Calculated results with some random noise added

[approximate HSE06] HfO2 (Pca21), Sc on Hf's site next to Ti on Hf's site: charge-state transition level (0/−) referenced to the VBM = 0.46 eV
[approximate HSE06] alpha-Al2O3 (R-3c), C_Al–C_Al pair (remark: C_Al–C_Al(-4) may not be converged; C_Al–C_Al(-6) may not be converged): charge-state transition level (4−/6−) referenced to the VBM = 6.73 eV
[approximate HSE06] BN (F-43m), C_B–V_N pair (remark: C_B–v_N(-2) can rearrange into a lower defect; the host may rearrange around C_B–v_N(-2); C_B–v_N can rearrange into a lower defect): charge-state transition level (0/2−) referenced to the VBM = 5.47 eV
[approximate HSE06] beta-Ga2O3 (C2/m), Cl on O's site next to N on O's site (remark: Cl_O–N_O(+4) may not be converged): charge-state transition level (4+/2+) referenced to the VBM = 0.07 eV